Estimates from a network trained on simulations (not first-principles results).

With ML-r2SCAN, we obtain for Fe2Cu3AuAl4 in P-4m2 a VLT (10 nm film) of 25.2 %.
Calculations on Ba4CaLa2Mg2Rh in P4/nmm with ML-r2SCAN yield a VLT (10 nm film) of 43.7 %.
With ML-r2SCAN, we obtain for AgLu3Se6 in R-3 a VLT (10 nm film) of 79.7 %.
With ML-r2SCAN, we obtain for ScIrPtAl in F-43m a VLT (10 nm film) of 44.3 %.
With ML-r2SCAN, we obtain for Sc3RhSr in Fmmm a VLT (10 nm film) of 38.3 %.
With ML-r2SCAN, we obtain for Nb2Cu9Zn in P4/mmm a VLT (10 nm film) of 20.6 %.
With ML-r2SCAN, we obtain for Pd2CuAu6 in C2/m a VLT (10 nm film) of 32.4 %.
Calculations on Ir5Po in C2/m with ML-r2SCAN yield a VLT (10 nm film) of 12.4 %.
Calculations on Li3Ca2Nb2V4IrC3 in P4mm with ML-r2SCAN yield a VLT (10 nm film) of 31.9 %.
With ML-r2SCAN, we obtain for Y8Si4Ge4IrPt3 in P-6m2 a VLT (10 nm film) of 29.8 %.
Calculations on LaRu2Zn2B in P4/mmm with ML-r2SCAN yield a VLT (10 nm film) of 28.1 %.
Calculations on ordered Mg0.375Zn0.625 in P4/mmm with ML-r2SCAN yield a VLT (10 nm film) of 15.6 %.
Calculations on In3Hf2TaN6 in C2/m with ML-r2SCAN yield a VLT (10 nm film) of 55.7 %.
Calculations on PrNiPt in C2/m with ML-r2SCAN yield a VLT (10 nm film) of 20.3 %.
With ML-r2SCAN, we obtain for Fe2NiAg in I4/mmm a VLT (10 nm film) of 25.7 %.
With ML-r2SCAN, we obtain for YPdAgSn2 in P4/nmm a VLT (10 nm film) of 28.9 %.
Calculations on BaTiBi2As2 in P-3m1 with ML-r2SCAN yield a VLT (10 nm film) of 26.5 %.
Calculations on Ti18V3ZnSi2 in P-62m with ML-r2SCAN yield a VLT (10 nm film) of 20.7 %.
With ML-r2SCAN, we obtain for La4Zn10SnBi in Pmmm a VLT (10 nm film) of 21.9 %.
Calculations on PdCa2F in Fd-3m with ML-r²SCAN+rVV10 yield a VLT (10 nm film) of 47.8 %.
With ML-r2SCAN, we obtain for Th3Pt5 in P-62m a VLT (10 nm film) of 26.7 %.
With ML-r2SCAN, we obtain for Nb5Ga2Al in I4/mmm a VLT (10 nm film) of 19.3 %.
Calculations on MgNiPt4Zn4 in P2/m with ML-r2SCAN yield a VLT (10 nm film) of 28.4 %.
With ML-r2SCAN, we obtain for HfIr2Rh2In3 in Amm2 a VLT (10 nm film) of 26.6 %.
Calculations on La6AlCrC2F6 in P6_3mc with ML-r2SCAN yield a VLT (10 nm film) of 48.4 %.
Calculations on Pr3TaCr4Ni9Ge6 in P2_1/m with ML-r2SCAN yield a VLT (10 nm film) of 23.5 %.
Calculations on Sc2Al5Zn5GaNi in P2_1/m with ML-r2SCAN yield a VLT (10 nm film) of 15.7 %.
With ML-r2SCAN, we obtain for ScZrRuPt in Immm a VLT (10 nm film) of 30.0 %.
Calculations on NbTiRh in P4/mmm with ML-r2SCAN yield a VLT (10 nm film) of 17.0 %.
Calculations on CrScRe5 in P4/mmm with ML-r2SCAN yield a VLT (10 nm film) of 14.3 %.
With ML-r2SCAN, we obtain for Ta4RuCu2 in Cmcm a VLT (10 nm film) of 18.1 %.
With ML-r2SCAN, we obtain for TiFePd4Al2 in P4/mmm a VLT (10 nm film) of 24.9 %.